Properties predicted by machine learning for materials that may not exist.

ML-HSE06 + SOC run on AlAs/In0.375Al0.4375Ga0.1875P interface on a (110) Zn0.5625Cd0.4375Se substrate (remark: this method failed a lab check) finished: conduction band discontinuity ΔEc (positive if higher in the second layer) = -0.1 eV
ML-HSE06 + SOC run on Al0.125Ga0.875As0.375Sb0.625/Al0.375In0.625As interface on a (001) InP substrate (remark: this method failed a lab check) finished: conduction band discontinuity ΔEc (positive if higher in the second layer) = -0.3 eV
ML-HSE06 + SOC run on Ge0.59375Si0.40625/Ge0.25Si0.75 interface on a (110) Si substrate (remark: this method failed a lab check) finished: conduction band discontinuity ΔEc (positive if higher in the second layer) = -0.1 eV
ML-HSE06 + SOC run on InSb0.0625As0.9375/Al0.6875In0.3125As interface on a (001) GaSb substrate (remark: this method failed a lab check) finished: conduction band discontinuity ΔEc (positive if higher in the second layer) = 0.9 eV
ML-HSE06 + SOC run on Si0.03125Ge0.96875/GaAs0.75Sb0.25 on InP(110) (remark: this method failed a lab check) finished: conduction band discontinuity ΔEc (positive if higher in the second layer) = 0.2 eV
ML-HSE06 + SOC run on ZnSe0.6875S0.3125/In0.0625Al0.375Ga0.5625As interface on a (110) Ge substrate (remark: this method failed a lab check) finished: conduction band discontinuity ΔEc (positive if higher in the second layer) = 0.3 eV
ML-HSE06 + SOC run on Al0.6875Ga0.3125As0.4375P0.5625/In0.0625Al0.375Ga0.5625As0.125P0.875 on GaAs(001) (remark: this method failed a lab check) finished: conduction band discontinuity ΔEc (positive if higher in the second layer) = 0.0 eV
ML-HSE06 + SOC run on In0.5625Ga0.4375As/GaAs on GaAs(001) (remark: this method failed a lab check) finished: conduction band discontinuity ΔEc (positive if higher in the second layer) = 0.4 eV
ML-HSE06 + SOC run on In0.625Al0.375As0.375Sb0.625/Ga0.1875Al0.8125Sb interface on a (110) CdSe0.375Te0.625 substrate (remark: this method failed a lab check) finished: conduction band discontinuity ΔEc (positive if higher in the second layer) = 0.8 eV
ML-HSE06 + SOC run on AlP/Ge on Si0.5Ge0.5(001) (remark: this method failed a lab check) finished: conduction band discontinuity ΔEc (positive if higher in the second layer) = 0.5 eV
ML-HSE06 + SOC run on In0.5Ga0.5As/ZnSe on GaAs(001) (remark: this method failed a lab check) finished: conduction band discontinuity ΔEc (positive if higher in the second layer) = 0.5 eV
ML-HSE06 + SOC run on In0.3125Ga0.6875As0.125P0.875/In0.6875Al0.3125As0.75Sb0.25 on GaSb(110) (remark: this method failed a lab check) finished: conduction band discontinuity ΔEc (positive if higher in the second layer) = 0.3 eV
ML-HSE06 + SOC run on InP/Al0.5Ga0.5As0.875P0.125 interface on a (001) InP substrate (remark: this method failed a lab check) finished: conduction band discontinuity ΔEc (positive if higher in the second layer) = 0.4 eV
ML-HSE06 + SOC run on Zn0.8125Mg0.1875S0.1875Te0.8125/Hg0.0625Cd0.9375S0.125Se0.5625Te0.3125 interface on a (001) Hg0.5Mg0.5Se substrate (remark: this method failed a lab check) finished: conduction band discontinuity ΔEc (positive if higher in the second layer) = -1.1 eV
ML-HSE06 + SOC run on GaAs0.375Sb0.625/Al0.6875Ga0.3125P on GaAs(001) (remark: this method failed a lab check) finished: conduction band discontinuity ΔEc (positive if higher in the second layer) = -0.4 eV
ML-HSE06 + SOC run on In0.6875Ga0.3125As0.6875Sb0.3125/InAs0.3125P0.6875 on InP0.6875Sb0.3125(001) (remark: this method failed a lab check) finished: conduction band discontinuity ΔEc (positive if higher in the second layer) = 0.2 eV
ML-HSE06 + SOC run on GaP0.1875As0.8125/In0.8125Al0.1875As0.9375P0.0625 interface on a (001) Al0.5Ga0.5As substrate (remark: this method failed a lab check) finished: conduction band discontinuity ΔEc (positive if higher in the second layer) = -0.4 eV
ML-HSE06 + SOC run on ZnS0.5Te0.5/GaAs0.875P0.125 on GaAs(001) (remark: this method failed a lab check) finished: conduction band discontinuity ΔEc (positive if higher in the second layer) = -0.4 eV
ML-HSE06 + SOC run on CdSe0.75Te0.25/GaSb on GaSb(001) (remark: this method failed a lab check) finished: conduction band discontinuity ΔEc (positive if higher in the second layer) = 0.5 eV
ML-HSE06 + SOC run on Ga0.1875In0.8125As/Al0.625Ga0.375P0.3125Sb0.6875 interface on a (110) GaSb substrate (remark: this method failed a lab check) finished: conduction band discontinuity ΔEc (positive if higher in the second layer) = 1.2 eV
ML-HSE06 + SOC run on Ga0.875In0.125P/GaP0.9375As0.0625 interface on a (001) GaAs substrate (remark: this method failed a lab check) finished: conduction band discontinuity ΔEc (positive if higher in the second layer) = -0.1 eV
ML-HSE06 + SOC run on Al0.375In0.625As/Mg0.625Hg0.375S interface on a (001) AlAs0.0625P0.9375 substrate (remark: this method failed a lab check) finished: conduction band discontinuity ΔEc (positive if higher in the second layer) = -0.3 eV
ML-HSE06 + SOC run on Ga0.0625In0.9375As/In0.125Al0.875As0.8125Sb0.1875 interface on a (001) ZnTe substrate (remark: this method failed a lab check) finished: conduction band discontinuity ΔEc (positive if higher in the second layer) = 1.0 eV
ML-HSE06 + SOC run on Al0.75In0.25N/AlN interface on a (0001) AlN substrate (remark: this method failed a lab check) finished: conduction band discontinuity ΔEc (positive if higher in the second layer) = 1.5 eV